All results below come from a machine-learned surrogate that estimates what the named method would give; none is a calculation or measurement. Some random noise has been added.

Next is amorphous Al2Hf2O7 on Si(001) with interstitial Na at the interface (remark: an idealized interface; a learned potential made the glass), where ML-estimated r2SCAN puts the segregation energy (final minus initial energy as the dopant leaves the semiconductor interior for the best interface site) at -3.38 eV.
The best-site segregation energy (interface minus semiconductor interior) that ML-estimated r2SCAN assigns to an interstitial Cr atom at the plane of contact between Ni3Ge and Si(001) (remark: an idealized interface) is -2.0 eV.
The ML-estimated r2SCAN data give the segregation energy (best interface site versus semiconductor bulk, negative values favour pile-up) for the Cl_i defect at an interface site in the Re/Ge(110) stack (remark: an idealized interface) as -2.96 eV.
Going by ML-estimated r2SCAN, the segregation energy per atom (most stable interface position minus a position inside the semiconductor) for the Pt interstitial at the Ge(001) face beneath a layer of LaGe (remark: an idealized interface) should be -2.6 eV.
Entry for one P atom in place of a host Si atom at the interface of SiGe(001) with an overlayer of Nb (remark: an idealized interface): ML-estimated r2SCAN best-site segregation energy = -1.4 eV.
ML-estimated r2SCAN predicts the solute segregation energy (energy with the dopant at its preferred interface site less that with it in the semiconductor) for one B atom in place of a host Si atom at the Si(110) face beneath a layer of Ca (remark: an idealized interface) to be about -0.6 eV.
Q: What is the ML-estimated r2SCAN energy of segregation (dopant at the optimal interface site minus dopant in the semiconductor) for the CaGe2/Si(111) heterointerface hosting interstitial Au (remark: an idealized interface)? A: -1.1 eV.
Applied to N on a host lattice site placed at the Ta3Sn-on-Si(111) interface (remark: an idealized interface), ML-estimated r2SCAN gives the bulk-to-interface segregation energy as -3.23 eV.
For reference, the ML-estimated r2SCAN segregation energy (minimum dopant energy over interface sites minus its energy within the semiconductor) for the Hf interstitial at the interface that Si(001) forms with Bi (remark: an idealized interface) is about -0.94 eV.
The value we adopt for the ML-estimated r2SCAN interfacial segregation energy of the Na (bcc)/Si(110) heterointerface hosting the O_i defect (remark: an idealized interface) is -1.6 eV.
If you need the segregation energy per dopant atom for a single N atom replacing Si at the interface that Si(110) forms with PdSi (remark: an idealized interface), ML-estimated r2SCAN gives about -1.8 eV.
When the C interstitial at the interface of Si(001) with an overlayer of RhIn (relaxed from COD 1539275) (remark: an idealized interface) is treated with ML-estimated r2SCAN, the interfacial segregation energy (energy at the preferred interface site, taking the semiconductor interior as zero) is -1.98 eV.
We report the ML-estimated r2SCAN segregation energy (minimum dopant energy over interface sites minus its energy within the semiconductor) for the Ni interstitial located at the SiGe(001)/Pb boundary (remark: an idealized interface) as about -1.0 eV.
The ML-estimated r2SCAN functional places the interfacial segregation energy (energy at the preferred interface site, taking the semiconductor interior as zero) for an interstitial F atom at the interface of SiGe(110) with an overlayer of NbSi2 (CrSi2 type) (remark: an idealized interface) at -1.19 eV.
With exchange and correlation described by ML-estimated r2SCAN, the segregation energy per atom (most stable interface position minus a position inside the semiconductor) for one Co atom in an interstitial position at the interface of Ni (fcc) on SiGe(110) (remark: an idealized interface) is -1.5 eV.
